{"compound": "monoclinic Ga5Mn2Zr5Mg3La5", "space_group": "C2/m", "method": "ML-DFT (r2SCAN)", "plasma energy [eV]": 1.6}
{"compound": "cubic GaCe3N", "space_group": "Pm-3m", "method": "ML-DFT (r2SCAN)", "plasma energy [eV]": 2.3}